Estimates from a network trained on simulations for known or invented materials (not first-principles results):

With ML-DFT-HSE06, we obtain for YScIr2N2O4 (Pmc21) an electronic permittivity of 8.9.
With ML-DFT-r2SCAN, we obtain for AlB2CuS4 (I-42m) an electronic permittivity by r2SCAN of 7.04.
With ML-DFT-r2SCAN, we obtain for Ca5Nb4O15 (P-3m1) an electronic permittivity of 4.66.
With ML-DFT-HSE06, we obtain for Ag3NbO22Sc4V6 (Cmmm) an electronic permittivity of 5.53.
With ML-DFT-HSE06, we obtain for Zr2GeO6 (P42/mnm) an electronic permittivity of 4.31.
With ML-r2SCANh, we obtain for O5PSb (Cc) an electronic permittivity of 2.92.
Calculations on Cs7CoNi7F23 (P21/m) with ML-r2SCAN+U and HSE06 yield an electronic permittivity of 2.36.
With ML-DFT-HSE06, we obtain for CsF5K2Pd (P4/mbm) an electronic permittivity of 2.25.
With ML-r2SCAN+U and HSE06, we obtain for CaO3Ti (Pnma) an electronic permittivity of 5.04.
Calculations on Gd7Mo7O30 (R-3) with ML-DFT-HSE06 yield an electronic permittivity of 4.92.
Calculations on CdZnSbAs (Pca21) with ML-DFT-HSE06 yield an electronic permittivity of 17.7.
With ML-DFT-HSE06, we obtain for InLa3Te6 (Cmc21) an electronic permittivity of 8.1.
Calculations on Ge2MgO7Sr2 melilite with ML-DFT-HSE06 yield an electronic permittivity of 2.80.
Calculations on CaCuF5 (C2/c) with ML-r2SCAN and HSE06 yield an electronic permittivity of 2.56.
With ML-DFT-HSE06, we obtain for F12KSc3Tl2 (R-3m) an electronic permittivity of 2.36.
With ML-DFT-HSE06, we obtain for O9Ta2Zn4 (P-3c1) an electronic permittivity of 4.17.
With ML-DFT-HSE06, we obtain for CuLi2O8W2 (P-1) an electronic permittivity of 4.15.
With ML-r2SCAN0, we obtain for Dy2O7Pb2 (Fd-3m) an electronic permittivity of 4.42.
Calculations on HfIrSb (F-43m) with ML-DFT-r2SCAN yield an electronic permittivity of 14.5.
Calculations on FeRhO3 (P-1) with ML-DFT-HSE06 yield an electronic permittivity of 7.40.
With ML-DFT-HSE06, we obtain for GaNbO4 (Pmmn) an electronic permittivity of 4.52.
With ML-r2SCAN and r2SCAN+rVV10, we obtain for Ag2BaGeSSe3 (P1) an electronic permittivity of 6.83.
With ML-DFT-r2SCAN, we obtain for AgZn2AlS4 (Pmn21) an electronic permittivity by r2SCAN of 5.36.
Calculations on BS3Sb (R-3) with ML-PBEsol+U yield an electronic permittivity of 8.1.
Calculations on Ag5Te4Y (P-1) with ML-r2SCAN+rVV10 and HSE06 yield an electronic permittivity of 10.4.
Calculations on Ba2O5Sc2 (C2/m) with ML-DFT-HSE06 yield an electronic permittivity of 3.55.
Calculations on InK5S4 (Pbca) with ML-DFT-HSE06 yield an electronic permittivity of 3.24.
With ML-DFT-r2SCAN, we obtain for BMoO9Y3 (P63) an electronic permittivity of 4.14.
With ML-DFT-HSE06, we obtain for KNaHfO3 (Ibca) an electronic permittivity of 2.93.
Calculations on Ba2O6PaPu (P21/c) with ML-DFT-HSE06 yield an electronic permittivity of 4.09.
With ML-DFT-HSE06, we obtain for B3HfO16SiTa3 (P-4m2) an electronic permittivity of 4.17.
Calculations on H8I10In8NP (Pm) with ML-DFT-r2SCAN yield an electronic permittivity by r2SCAN of 6.61.